Surrogate-model predictions

estimated r2SCAN+rVV10 gives orthorhombic Ag<sub>3</sub>Sn(001) with a MAX-phase Ti<sub>2</sub>GaN(0001) overlayer a W<sub>sep</sub> of 3.2 J m-2.
estimated r2SCAN+rVV10 predicts that trigonal AlPO<sub>4</sub>(0001) with a cubic FeNi<sub>3</sub>(111) overlayer (remark: this method failed a lab check: work of separation) has a W<sub>sep</sub> of 1.7 J m-2.
estimated r2SCAN+rVV10 gives trigonal Ti<sub>3</sub>O(0001) with a tetragonal TaO<sub>2</sub>(100) overlayer a W<sub>sep</sub> of 4.1 J m-2.
estimated r2SCAN+rVV10 predicts that tetragonal InGaP<sub>2</sub>(001) [zincblende (100)] with a cubic Ge(100) overlayer has a W<sub>sep</sub> of 1.7 J m-2.